Learned estimates of DFT results for known or invented materials (not simulated directly).

According to ML-r²SCAN+rVV10, arsenic (0001)/1L bismuth oxyiodide has an unrelaxed separation energy per unit area of 0.23 J/m^2.

According to ML-r²SCAN+rVV10, ruthenium (10-11)/1L MoSi2N4 has an unrelaxed separation energy per unit area of 0.62 J/m^2.

According to ML-r²SCAN+rVV10, zirconium ditelluride/1L zirconium nitride chloride has an unrelaxed separation energy per unit area of 0.21 J/m^2.

At the ML-r²SCAN+rVV10 level, monolayer MoTe2 on IrO2(110) shows an unrelaxed separation energy per unit area of 0.55 J/m^2.

At the ML-r²SCAN+rVV10 level, aluminum (100)/1L titanium trisulfide shows an unrelaxed separation energy per unit area of 2.41 J/m^2.

At the ML-r²SCAN+rVV10 level, zinc (0001)/1L antimony telluride shows an unrelaxed separation energy per unit area of 0.49 J/m^2.

According to ML-r²SCAN+rVV10, tungsten (111)/1L bismuth oxychloride has an unrelaxed separation energy per unit area of 0.75 J/m^2.

At the ML-r²SCAN+rVV10 level, monolayer PbI2 on Pd(111) shows an unrelaxed separation energy per unit area of 1.11 J/m^2.